Ca₂Rh₄HfSb₃ (P-4m2, #115) | ML-r2SCAN meta-GGA | daylight transmission at 10 nm thickness 33 %
TaTi6Ni4Pd6Au7 (P-3m1) | ML-r2SCAN meta-GGA | ε2^inter(0.75 eV) 50
Hg₂GaSe₄ (P-42m, #111) | ML-r2SCAN meta-GGA | volume-normalized absorption cross section of a small nanosphere in water (400–700 nm) 6.2 μm²/μm³
MgAuZn₂ (I4/mmm, #139) | ML-r2SCAN meta-GGA | reflectance (λ = 550 nm) 76 %